Approximate values from a learned model for known or invented materials (not first-principles results).

compound; space group; theory; result
hexagonal CaMn3Ge2; P6_3/mmc; ML-DFT (r2SCAN); solar absorptance of an opaque sample 52.9 %
MnPtAl2; I4/mmm; ML-DFT (r2SCAN); ε2^inter(1.25 eV) 25.9
orthorhombic BaGa2UCl8; Pmmm; ML-r2SCAN+rVV10; separation between the lowest conduction band and the next one of the same spin 0.04 eV
triclinic Hf3Ta3Al2CuAgRu2; P1; ML-DFT (r2SCAN); reflectivity at 650 nm 54.8 %